Surrogate-model predictions for possibly hypothetical materials:

SrRe$_2$O$_8$·H$_2$O (No. 2); ML-r2SCAN; m$_h$* 13 m₀
CeYTe2 (R3m); ML-r²SCAN+rVV10; E$_{form}$ -1.6 eV per atom